formula, space group, system, theory, remark, ΔE_f(q = +1) with the Fermi energy at the VBM [eV]
GaGeB3O8, P212121, "P on Ge's site, in the growth that favours it most", ML-r2SCAN with HSE06 band edges, further charges may be stable, -3.08